{"compound": "Cu₂Bi₂S₅ homobilayer", "method": "ML-r2SCAN+rVV10", "remark": "this method failed a lab check", "work of adhesion (Wad) [J/m^2]": 0.410}
{"compound": "OsS₂ homobilayer", "method": "ML-r2SCAN+rVV10", "remark": "this method failed a lab check", "work of adhesion (Wad) [J/m^2]": 0.448}
{"compound": "PdTeSe homobilayer", "method": "ML-r2SCAN+rVV10", "remark": "this method failed a lab check", "work of adhesion (Wad) [J/m^2]": 0.597}
{"compound": "bilayer Bi2S2Se", "method": "ML-r2SCAN+rVV10", "remark": "this method failed a lab check", "work of adhesion (Wad) [J/m^2]": 0.280}
{"compound": "ZrBr homobilayer", "method": "ML-r2SCAN+rVV10", "remark": "this method failed a lab check", "work of adhesion (Wad) [J/m^2]": 0.277}
{"compound": "InBr₃ homobilayer", "method": "ML-r2SCAN+rVV10", "remark": "this method failed a lab check", "work of adhesion (Wad) [J/m^2]": 0.176}
{"compound": "bilayer Nb2AgS4", "method": "ML-r2SCAN+rVV10", "remark": "this method failed a lab check", "work of adhesion (Wad) [J/m^2]": 0.406}
{"compound": "MnGeTe₃ homobilayer", "method": "ML-r2SCAN+rVV10", "remark": "this method failed a lab check", "work of adhesion (Wad) [J/m^2]": 0.325}
{"compound": "NbSbTe₄ homobilayer", "method": "ML-r2SCAN+rVV10", "remark": "this method failed a lab check", "work of adhesion (Wad) [J/m^2]": 0.340}
{"compound": "Nb₂NiS₆ homobilayer", "method": "ML-r2SCAN+rVV10", "remark": "this method failed a lab check", "work of adhesion (Wad) [J/m^2]": 0.340}
{"compound": "ThLaSe₆ homobilayer", "method": "ML-r2SCAN+rVV10", "remark": "this method failed a lab check", "work of adhesion (Wad) [J/m^2]": 0.348}
{"compound": "YOBr homobilayer", "method": "ML-r2SCAN+rVV10", "remark": "this method failed a lab check", "work of adhesion (Wad) [J/m^2]": 0.242}
{"compound": "Nb₂PtSe₆ homobilayer", "method": "ML-r2SCAN+rVV10", "remark": "this method failed a lab check", "work of adhesion (Wad) [J/m^2]": 0.354}
{"compound": "HfSiTe homobilayer", "method": "ML-r2SCAN+rVV10", "remark": "this method failed a lab check", "work of adhesion (Wad) [J/m^2]": 0.442}
{"compound": "Hg₃SbS₄I homobilayer", "method": "ML-r2SCAN+rVV10", "remark": "this method failed a lab check", "work of adhesion (Wad) [J/m^2]": 0.386}
{"compound": "bilayer Mo2FeCl10", "method": "ML-r2SCAN+rVV10", "remark": "this method failed a lab check", "work of adhesion (Wad) [J/m^2]": 0.212}
{"compound": "MgAc₂Se₄ homobilayer", "method": "ML-r2SCAN+rVV10", "remark": "this method failed a lab check", "work of adhesion (Wad) [J/m^2]": 0.327}
{"compound": "PdSe₂O₆ homobilayer", "method": "ML-r2SCAN+rVV10", "remark": "this method failed a lab check", "work of adhesion (Wad) [J/m^2]": 0.397}
{"compound": "LuS₃ homobilayer", "method": "ML-r2SCAN+rVV10", "remark": "this method failed a lab check", "work of adhesion (Wad) [J/m^2]": 0.353}
{"compound": "PbSb₂S₄ homobilayer", "method": "ML-r2SCAN+rVV10", "remark": "this method failed a lab check", "work of adhesion (Wad) [J/m^2]": 0.290}
{"compound": "LaSe₃ homobilayer", "method": "ML-r2SCAN+rVV10", "remark": "this method failed a lab check", "work of adhesion (Wad) [J/m^2]": 0.343}
{"compound": "bilayer Sb2SeS2", "method": "ML-r2SCAN+rVV10", "remark": "this method failed a lab check", "work of adhesion (Wad) [J/m^2]": 0.287}
{"compound": "ZrNbS₄ homobilayer", "method": "ML-r2SCAN+rVV10", "remark": "this method failed a lab check", "work of adhesion (Wad) [J/m^2]": 0.328}
{"compound": "MoI₃ homobilayer", "method": "ML-r2SCAN+rVV10", "remark": "this method failed a lab check", "work of adhesion (Wad) [J/m^2]": 0.214}